amorphous Hf76In24 oxide; ML-r2SCAN+rVV10 (remark: a learned potential made the glass); density 8.90 g/cm³
amorphous Al–Ge–Te (5 at.% Al, 40 at.% Ge and 55 at.% Te); ML-r2SCAN+rVV10 (remark: a learned potential made the glass); density 5.38 g/cm³
amorphous Sn–Mg–Te (25 at.% Sn, 11 at.% Mg and 64 at.% Te); ML-r2SCAN+rVV10 (remark: a learned potential made the glass); density 5.61 g/cm³
amorphous TiPbLaOx (Ti:Pb:La = 68:16:16); ML-r2SCAN+rVV10 (remark: a learned potential made the glass); density 5.31 g/cm³
amorphous BSiAlOx (B:Si:Al = 71:21:8); ML-r2SCAN+rVV10 (remark: a learned potential made the glass); density 2.05 g/cm³
amorphous Sc–Sb–Te (20 at.% Sc, 68 at.% Sb and 12 at.% Te); ML-r2SCAN+rVV10 (remark: a learned potential made the glass); density 5.75 g/cm³
amorphous Sb–Te–S (3 at.% Sb, 91 at.% Te and 6 at.% S); ML-r2SCAN+rVV10 (remark: a learned potential made the glass); density 5.64 g/cm³
amorphous Fe62Co8Zr23Te7; ML-r²SCAN (remark: a learned potential made the glass); density 7.41 g/cm³
amorphous Zr35Se44Te21; ML-r2SCAN+rVV10 (remark: a learned potential made the glass); density 5.39 g/cm³
amorphous Si57Co15Ti15Ba13 oxide; ML-r2SCAN+rVV10 (remark: a learned potential made the glass); density 3.26 g/cm³
amorphous Hf73Si14Zr13 oxide; ML-r2SCAN+rVV10 (remark: a learned potential made the glass); density 7.98 g/cm³
amorphous Ge–Sb–Te–Se (38 at.% Ge, 23 at.% Sb, 13 at.% Te and 26 at.% Se); ML-r2SCAN+rVV10 (remark: a learned potential made the glass); density 5.33 g/cm³
amorphous Si74B19N4Ca3 oxynitride with 55% N; ML-r2SCAN+rVV10 (remark: a learned potential made the glass); density 2.68 g/cm³
amorphous In–Te–Se (11 at.% In, 85 at.% Te and 4 at.% Se); ML-r2SCAN+rVV10 (remark: a learned potential made the glass); density 5.76 g/cm³
amorphous Ge68S14Se10Te8; ML-r2SCAN+rVV10 (remark: a learned potential made the glass); density 4.80 g/cm³
amorphous InTiZnOx (In:Ti:Zn = 70:15:15); ML-r2SCAN+rVV10 (remark: a learned potential made the glass); density 6.35 g/cm³
amorphous SiB (atomic ratio Si:B = 43:57); ML-r²SCAN (remark: a learned potential made the glass); density 4.19 g/cm³
amorphous SiCaTiOx (Si:Ca:Ti = 65:29:6); ML-r2SCAN+rVV10 (remark: a learned potential made the glass); density 2.66 g/cm³
amorphous Hf44Y30Nb18Zr8 oxide; ML-r2SCAN+rVV10 (remark: a learned potential made the glass); density 7.06 g/cm³
amorphous TeLaOx (Te:La = 53:47); ML-r2SCAN+rVV10 (remark: a learned potential made the glass); density 5.72 g/cm³
amorphous Hf73Al20Zr7 oxide; ML-r2SCAN+rVV10 (remark: a learned potential made the glass); density 8.27 g/cm³
amorphous Ag–Ge–S (31 at.% Ag, 37 at.% Ge and 32 at.% S); ML-r2SCAN+rVV10 (remark: a learned potential made the glass); density 5.69 g/cm³
amorphous Ge–Sb–Se–S (32 at.% Ge, 9 at.% Sb, 51 at.% Se and 8 at.% S); ML-r2SCAN+rVV10 (remark: a learned potential made the glass); density 4.47 g/cm³
amorphous Y73Ni24Hf3 oxide; ML-r2SCAN+rVV10 (remark: a learned potential made the glass); density 5.43 g/cm³
amorphous Nb–Si–Te (22 at.% Nb, 44 at.% Si and 34 at.% Te); ML-r2SCAN+rVV10 (remark: a learned potential made the glass); density 4.76 g/cm³
amorphous AlSnMgOx (Al:Sn:Mg = 54:26:20); ML-r2SCAN+rVV10 (remark: a learned potential made the glass); density 4.30 g/cm³
amorphous AlLiMgOx (Al:Li:Mg = 38:32:30); ML-r2SCAN+rVV10 (remark: a learned potential made the glass); density 2.73 g/cm³
amorphous gallium aluminum oxide (Al/(Ga+Al) = 0.35); ML-r2SCAN+rVV10 (remark: a learned potential made the glass); density 4.56 g/cm³
amorphous In–Te–Se (44 at.% In, 23 at.% Te and 33 at.% Se); ML-r2SCAN+rVV10 (remark: a learned potential made the glass); density 5.69 g/cm³
amorphous hafnium titanium oxide (Hf0.83Ti0.17O2); ML-r2SCAN+rVV10 (remark: a learned potential made the glass); density 8.67 g/cm³
amorphous As40Se42Sn18; ML-r2SCAN+rVV10 (remark: a learned potential made the glass); density 5.00 g/cm³
amorphous Si-Sr-Al-O-N (cation ratio Si:Sr:Al = 55:26:19, N/(N+O) = 0.4); ML-r2SCAN+rVV10 (remark: a learned potential made the glass); density 3.33 g/cm³